AlGaNdO6Tb (P-1, triclinic) by ML-r2SCAN => clamped-ion dielectric permittivity ε(∞) 4.13
F8Fe2Mn (Cmmm, orthorhombic) by ML-r²SCAN+U and HSE06 => clamped-ion dielectric permittivity ε(∞) 2.56
AgP3Se6 (C2, monoclinic) by ML-HSE06 => clamped-ion dielectric permittivity ε(∞) 9.2
Ba2GeMo2PdO12 (P312) by ML-r2SCAN => clamped-ion dielectric permittivity ε(∞) 4.67
Ba2Hf3Te8 (C2/m) by ML-r²SCAN and r²SCAN+rVV10 => clamped-ion dielectric permittivity ε(∞) 8.5
In2Li2MoO11Sb2 (Cc, monoclinic) by ML-HSE06 => clamped-ion dielectric permittivity ε(∞) 4.17
Al4Ba7GeLa2O18 (P2_1, monoclinic) by ML-r2SCAN => r2SCAN-calculated ε_inf 3.50
As2Hf2O9 (Cmce, orthorhombic) by ML-HSE06 => clamped-ion dielectric permittivity ε(∞) 3.21
ZnMnIn4S8 (Cm) by ML-r2SCAN => r2SCAN-calculated ε_inf 6.07
Ba2BiLi2SSb (I4mm, tetragonal) by ML-r²SCAN and r²SCAN+rVV10 => clamped-ion dielectric permittivity ε(∞) 9.2
MnIn4P4Te (P-1) by ML-r2SCAN => r2SCAN-calculated ε_inf 10.2
BaMgThTiO6 (Pc) by ML-r²SCANh => clamped-ion dielectric permittivity ε(∞) 4.44
Ba3NiP2 (Pnma, orthorhombic) by ML-HSE06 => clamped-ion dielectric permittivity ε(∞) 10.5
CaCo2(PO4)2 (R-3) by ML-HSE06 => clamped-ion dielectric permittivity ε(∞) 3.06
Dy2O4Sr (Pnma, orthorhombic) by ML-r2SCAN => clamped-ion dielectric permittivity ε(∞) 3.90
C11H12Cl2N6O (P-1, triclinic) by ML-r2SCAN => r2SCAN-calculated ε_inf 2.90